Surrogate-model predictions

formula  space group  case  functional  remark  (+2/+1) CTL above the VBM [eV]
wurtzite ZnO  P63mc  C on O's site next to Ge on Zn's site  surrogate hybrid DFT (HSE06)  shallow levels aren't counted  0.71